Machine-learning estimates, not calculations

* cubic GaAs, iodine on the arsenic site next to substitutional selenium on the arsenic sublattice: ML-estimated HSE06 binding energy (Fermi level at the valence band's top) -0.54 eV
* monoclinic HfO2 (P21/c), vacancy of O next to interstitial Cu: ML-estimated HSE06 stabilization energy of the pair in v_O(-1) + Cu_i(-1) → v_O–Cu_i(-2) 1.42 eV
* α-Al2O3 (R-3c), Y replacing an Al atom paired with Zr at an Al site: surrogate HSE06 fixed-charge binding energy for Y_Al(0) + Zr_Al(0) → Y_Al–Zr_Al(0) 0.36 eV
* Si, In interstitial carrying total charge -1, diamond-cubic: surrogate HSE06 energy barrier for diffusion (excluding formation) 1.18 eV
* Ge (germanium), substitutional Te neighboring vanadium in an interstitial position: ML-estimated HSE06 complex binding energy (energy released on pairing) for Te_Ge^{+2} + vanadium_i^{0} + e⁻ -> (Te_Ge-vanadium_i)^{+1} 0.64 eV
* SiC, N_Si–V_Si complex, q = 0, 3C: ML-predicted r2SCAN hopping barrier for long-range diffusion 6.2 eV
* HfZrO4 (Pc), Zn_Hf-V_Hf complex, an ordered alloy: ML-estimated HSE06 (remark: shallow levels aren't counted) position of the 0/-1 level above the VBM 1.33 eV
* rutile GeO2, diffusing Mo interstitials with charge +3: surrogate r2SCAN migration energy 2.15 eV
* zinc-blende ZnTe, -1 state of Re on the Zn site paired with a Zn vacancy: ML-estimated r2SCAN activation energy for migration 1.72 eV
* monoclinic ZrO2 (P21/c), Al on the Zr site next to substitutional Li on the Zr sublattice: ML-HSE06 (remark: shallow levels aren't counted) -1/-2 level relative to the VBM 1.33 eV
* bixbyite In2O3 (Ia-3), Mg at an In site beside an As atom occupying an O site: estimated HSE06 (remark: shallow levels aren't counted) energy of the +4/+2 transition above the valence band top 1.58 eV
* C (Fd-3m), -2 state of Fe(C) diffusing via V(C), diamond-cubic: ML-predicted HSE06 activation energy for migration 7.68 eV
* β-Si3N4, interstitial C next to interstitial H: surrogate HSE06 (remark: shallow levels aren't counted) distance of the +3/+2 level below the conduction band 5.66 eV
* wurtzite AlN, one Na atom in place of a host Al atom paired with Mg occupying one Al site at nearest-neighbour distance: ML-estimated HSE06 equilibrium binding energy at mid-gap -1.12 eV
* wurtzite GaN (P63mc), substitutional Zn on the Ga site and Ge on the Ga sublattice side by side: ML-predicted HSE06 energy lowering upon pairing, Ge_Ga(+1) + Zn_Ga(-1) → Ge_Ga–Zn_Ga(0) 0.52 eV
* tetragonal SrTiO3 (I4/mcm), nearest-neighbor pair of Si at a Ti site and La at a Ti site: ML-estimated HSE06 (remark: shallow levels aren't counted) 0/-1 charge-state transition energy above the VBM 0.73 eV
* bixbyite Y2O3, Be on Y's site next to Cu on Y's site: surrogate HSE06 (remark: shallow levels aren't counted) transition level below conduction band (0/-1) 4.14 eV
* hexagonal La2O3, interstitial La next to interstitial O: estimated HSE06 binding energy associated with La_i(+3) + O_i(0) → La_i–O_i(+3) 0.17 eV
* rock-salt MgO, first-neighbour pair formed by a single Zn atom replacing Mg and C occupying one Mg site: ML-estimated HSE06 (remark: shallow levels aren't counted) transition level for -3/-4 relative to the VBM 6.26 eV